Predictions of a model fitted to DFT for real and hypothetical materials.

Os in W at 400 K / ML-DFT (r2SCAN) / free energy of segregation to grain boundaries: -1.25 eV
K3Na2AlGe2S8 [P1] / ML-DFT (r2SCAN) / mean electron effective mass: 1.34 m_e